Estimated by a model fitted to DFT

Sn(101) (I4₁/amd) grown on Cu(100) (Fm3̄m) by estimated r2SCAN+rVV10 => ideal work of separation (W_sep) 2.13 J m⁻²
I4/mcm Ta5Si3(101) on P-4m2 CdZnTe2(100) [zincblende (110)] by estimated r2SCAN+rVV10 (remark: this method failed a lab check: work of separation) => ideal work of separation (W_sep) 1.68 J m⁻²
NaH(100) (Fm3̄m) grown on K₂HgO₂(001) (I4/mmm) by estimated r2SCAN+rVV10 => ideal work of separation (W_sep) 0.25 J m⁻²
ScB₁₂(111) (Fm3̄m) grown on BN(0001) (P6₃/mmc) by estimated r2SCAN+rVV10 (remark: this method failed a lab check: work of separation) => ideal work of separation (W_sep) 0.41 J m⁻²
WB(001) (I4₁/amd) grown on V₃Sn(100) (Pm3̄n) by estimated r2SCAN+rVV10 => ideal work of separation (W_sep) 4.18 J m⁻²
W(110) (Im3̄m) grown on WN(101̄2) (P6̄m2) by estimated r2SCAN+rVV10 => ideal work of separation (W_sep) 5.29 J m⁻²
R-3m Ti5Al2C3(0001) on Cmcm ZrTe5(010) by estimated r2SCAN+rVV10 => ideal work of separation (W_sep) 2.32 J m⁻²
I4/mmm La2O2Te(102) on R-3m RbLuS2(10-11) by estimated r2SCAN+rVV10 => ideal work of separation (W_sep) 0.6 J m⁻²
TiTe₂(0001) (P3̄m1) grown on FePd(001) (P4/mmm) by estimated r2SCAN+rVV10 => ideal work of separation (W_sep) 1.89 J m⁻²
Ti₅Te₄(110) (I4/m) grown on NbB(001) (Cmcm) by estimated r2SCAN+rVV10 => ideal work of separation (W_sep) 1.74 J m⁻²
P63/mcm Sc5Ge3(0001) on F-43m AlAs(111)A by estimated r2SCAN+rVV10 (remark: this method failed a lab check: work of separation) => ideal work of separation (W_sep) 2.33 J m⁻²
YAg(110) (Pm3̄m) grown on NiSi(111) (Pnma) by estimated r2SCAN+rVV10 => ideal work of separation (W_sep) 2.89 J m⁻²
Ta(110) (Im3̄m) grown on CoSi₂(111) (Fm3̄m) by estimated r2SCAN+rVV10 => ideal work of separation (W_sep) 4.38 J m⁻²
PrCd(100) (Pm3̄m) grown on YPt₂(111) (Fd3̄m) by estimated r2SCAN+rVV10 => ideal work of separation (W_sep) 3.16 J m⁻²
MoO₂(101) (P4₂/mnm) grown on Bi₂MgO₆(101) (P4₂/mnm) by estimated r2SCAN+rVV10 (remark: this method failed a lab check: work of separation) => ideal work of separation (W_sep) 3.98 J m⁻²
Fm-3m Rh(111) on Pnma Co2Si(100) by estimated r2SCAN+rVV10 => ideal work of separation (W_sep) 4.66 J m⁻²
Fm-3m GdSb(100) on Pmc21 AlGaN2(010) [wurtzite (10-10)] by estimated r2SCAN+rVV10 (remark: this method failed a lab check: work of separation) => ideal work of separation (W_sep) 1.52 J m⁻²
Pnma Cr3C2(101) on Pm-3m SmRh(110) by estimated r2SCAN+rVV10 => ideal work of separation (W_sep) 3.24 J m⁻²
BaPd(111) (Cmcm) grown on Ti₅Si₃(101̄0) (P6₃/mcm) by estimated r2SCAN+rVV10 => ideal work of separation (W_sep) 2.21 J m⁻²
I4/mcm Cr5B3(001) on Fm-3m Mg2Si(111) by estimated r2SCAN+rVV10 (remark: this method failed a lab check: work of separation) => ideal work of separation (W_sep) 2.86 J m⁻²
Ag(111) (Fm3̄m) grown on PrBr₃(101̄0) (P6₃/m) by estimated r2SCAN+rVV10 (remark: this method failed a lab check: work of separation) => ideal work of separation (W_sep) 0.36 J m⁻²
Mo₅Si₃(100) (I4/mcm) grown on NaI(100) (Fm3̄m) by estimated r2SCAN+rVV10 (remark: this method failed a lab check: work of separation) => ideal work of separation (W_sep) 0.74 J m⁻²
Fm-3m TaN(100) on Fd-3m LiZn(100) by estimated r2SCAN+rVV10 => ideal work of separation (W_sep) 2.1 J m⁻²
W(110) (Pm3̄n) grown on Pb₃O₄(100) (Pbam) by estimated r2SCAN+rVV10 (remark: this method failed a lab check: work of separation) => ideal work of separation (W_sep) 3.22 J m⁻²